Estimates only: a machine-learned model predicted what each named method would give, and no value below is a calculation or measurement. Some random noise has been added.

In the case of Sn(100) on TiSi(210) (FeB structure) with 2.7 N atoms per square nanometre where the two meet (remark: not checked against measurements), the relaxed separation work from ML-r2SCAN is 1.0 J m-2.
For a system consisting of a single Te atom replacing Si at the plane of contact between Ga and Si(110) (remark: an idealized interface), the ML-r2SCAN energy of segregation (dopant at the optimal interface site minus dopant in the semiconductor) is -2.0 eV.
The value we adopt for the ML-r2SCAN minimum segregation energy (interface minus semiconductor interior, at the most favourable site) of interstitial Al placed at the Y-on-Si(001) interface (remark: an idealized interface) is -2.2 eV.
Note that the ML-HSE06 binding energy (positive if they attract) (between neutral defects) for substitutional Ca on the Ge site complexed with substitutional O on the Si site in zinc-blende Si0.5Ge0.5 (F-43m, an ordered alloy) is 3.7 eV.
For reference, the ML-HSE06 association energy for neutral defects (> 0 is attractive) for the (S_P + O_i) complex in zinc-blende indium phosphide (F-43m) is 1.0 eV.
The ML-HSE06 result for the binding energy (positive if they attract) (between neutral defects) of a defect pair of a cadmium substitutional on gallium and sodium at an interstitial site in InGaZnO₄ (IGZO) (P2/m, No. 10, ordered alloy) is 3.6 eV.
With exchange and correlation described by ML-HSE06, the pair binding energy (energy released on pairing) for neutral defects for the Va_O-Nb_La complex in rhombohedral AlLaO3 is about 0.5 eV.
System: a vacancy of Cu next to La on Cu's site in Cu2O (Pn-3m); functional: ML-HSE06; binding energy (neutral defects, isolated defects minus complex): 3.19 eV.
Note on a Ca–Cu defect pair (Ca_Si–Cu_i) in zincblende SiGe (#216, an ordered alloy): E_b for neutral pair from neutral constituents (energy released on pairing) with ML-HSE06 is 2.17 eV.
For the binding energy (positive if they attract) (between neutral defects) for an interstitial fluorine atom complexed with an interstitial chromium atom in silicon, the ML-HSE06 value is 0.4 eV.
With the ML-r2SCAN functional, the interface segregation energy for the VN/Si(001) heterointerface hosting a single Te atom replacing Si (remark: an idealized interface) works out to about -3.0 eV.
Result for an interface between ScRh (relaxed from COD 2310892) and Si(001) containing an extra W atom between lattice sites (remark: an idealized interface), ML-r2SCAN level, dopant segregation energy: -2.4 eV.
For the complex formed by interstitial Pd and O-site F in θ-alumina (C2/m), the ML-HSE06 Eb (neutral pair from neutral constituents, isolated defects minus complex) is 0.7 eV.
What does ML-HSE06 give for the association energy (neutral pair from neutral constituents, > 0 is attractive) of a H-for-Ge substitution paired with a Mg-for-Ge substitution in zincblende Si₀.₅Ge₀.₅ (chemically ordered alloy)? about 1.8 eV.
Going by ML-HSE06, the E_bind (> 0 is attractive) for neutral pair from neutral constituents for the complex formed by nickel in an interstitial position and substitutional hydrogen on the selenium site in cubic ZnSe should be 2.4 eV.
Checked the ML-r2SCAN relaxed interfacial work of separation for NiAl(110)/N-terminated Ta2N(-12-11) (ε-Fe2N structure) with 1.2e15 P atoms per square centimetre between film and substrate (remark: not checked against measurements) and got 1.8 J m-2.
